ML-DFT-HSE06 predicts that monoclinic LiYbAs4H16 in C2/c has a predicted band gap of 2.49 eV.
ML-DFT-r2SCAN gives the AlGaN2(000-1)–Y3Ge5 interface an interface energy of 0.84 J/m².
ML-r2SCAN+rVV10 gives Ge33Si39Te28 glass (at.%) (remark: a learned potential made the glass) a formation energy of 0.14 eV/atom.
ML-DFT-r2SCAN gives monoclinic PdMgPr2O6 in P21/c (remark: 4f levels left out) a predicted band gap of 2.14 eV.
an ML model of a dielectric-dependent hybrid+SOC predicts that the interface of β-AlGaO3 with β-AlxIn1−xGaO3 (x = 0.75), (001) orientation, at the in-plane lattice constant of β-Al0.5In0.5GaO3 (remark: this method failed a lab check) has an electron barrier from the first layer into the second of -0.39 eV.
ML-DFT-HSE06 gives triclinic Ga2AlNa3Fr6P6 in P-1 an electronic permittivity of 6.04.
ML-DFT-r2SCAN gives a Mo3Lu/a-ZrO2 gate stack (remark: a learned potential made the glass; this method failed a lab check) an effective work function of 3.69 eV.
ML-DFT-r2SCAN predicts that the (001) surface of K3Ta8O12 in C2/m has a work function of 2.20 eV.
ML-r2SCAN+rVV10 gives CaTeS3 in Pna21 a hole mass of 0.63 m_e.
ML-r2SCAN+rVV10 predicts that Ag(111) on MgSiN2(100) (β-NaFeO2 structure) (remark: this method failed a lab check) has a work of separation of 1.32 J/m².
ML-r2SCAN+rVV10 predicts that AgHgBr4 in C2/m has a formation energy of -0.39 eV/atom.
ML-RPBE predicts that the tetragonal Ca8Ba2O11(112) surface in I41md has an adsorption energy of N by RPBE of 1.21 eV.
ML-r2SCAN+rVV10 predicts that the orthorhombic cesium calcium bromide(210) surface in Pnma has an ionization energy of 6.63 eV.
ML-DFT-r2SCAN gives the (10-17) surface of W2Fe3Co in R-3m a work function of 4.34 eV.
ML-r2SCAN+rVV10 with HSE06 band edges gives α-Cr2O3(0001) on tetragonal InGaP2(112) [zincblende (110)] a valence offset (film less substrate) of -1.54 eV.
ML-DD-r2SCANH with spin-orbit coupling predicts that tetragonal BiYLiNaTe4 in I4/mcm has a predicted band gap of 0.88 eV.
ML-DFT-r2SCAN gives Na12In2HgPo18Ge6 in Pc (at 300 K) an isotopically pure lattice thermal conductivity of 0.259 W/(m K).
ML-DFT-r2SCAN gives a Rh3Ga/a-ZrO2 gate stack (remark: a learned potential made the glass; this method failed a lab check) an effective work function of 4.55 eV.
ML-r2SCAN+rVV10 with HSE06 band edges predicts that cubic argon(100) on defect chalcopyrite zinc aluminum selenide (100) has a valence offset (film less substrate) of -3.77 eV.
ML-DFT-r2SCAN gives the tetragonal Pt14NiMo(101) surface in P4/mmm a work function of 5.27 eV.
ML-DFT-r2SCAN gives neutral Vac_Al in orthorhombic ordered Ga0.5Al0.5 in Cmcm (Al-rich growth conditions) a formation energy of 0.27 eV.
ML-r2SCAN+rVV10 with HSE06 band edges predicts that F_O in orthorhombic Se20Be14O2 in Ibam (remark: further charges may be stable) has a transition level above valence band (+1/0) of 0.95 eV.
ML-r2SCAN+rVV10 predicts that Si0.55B0.45O0.71N0.71 glass (remark: a learned potential made the glass) has a density of 2.35 g/cm³.
ML-r2SCAN+rVV10 gives monoclinic Pd2Sn3In2Ca3Na2 in C2/m a plasma frequency of 2.85 eV.